Values estimated by a neural network for materials that may not exist

crystalline Ir3AlN4 in contact with a-HfO2 by ML-DFT (r2SCAN) (remark: a learned potential made the glass) => unrelaxed work of separation 2.20 J/m²
Ca3Mo7Zn2 in R-3m by ML-DFT (r2SCAN) => bulk modulus 110 GPa